Learned estimates of DFT results for materials that may not exist (not simulated directly)

* hexagonal LaMgCu (space group P-62m): ML-r2SCAN interband ε2 (3 eV) 7.6
* tetragonal Rb4Mg3Ag (space group P4/mmm): ML-r2SCAN width of hyperbolic range 0.00 eV
* cubic Hf2ZrSnPd2Rh (space group F-43m): ML-r2SCAN interband ε2 (1 eV) 27
* Tl2BaNb2O7 (space group C2/m), at 300 K: ML-r2SCAN isochoric heat capacity 2.2 MJ/(m³ K)
* orthorhombic LaCoB3O7 (space group Cmme), at 300 K: ML-r2SCAN+U lattice thermal conductivity (c) 10 W/(m K)
* orthorhombic lanthanum metaphosphate (space group C2221): ML-r2SCAN elastic constant (C66) 30 GPa
* AmSbO4 (space group Fddd): ML-r2SCAN shifted to the HSE06 gap direct absorption at 589 nm 0 per μm
* rhombohedral Li3BiO3 (space group R-3): ML-HSE06 reflectance below the gap 0.10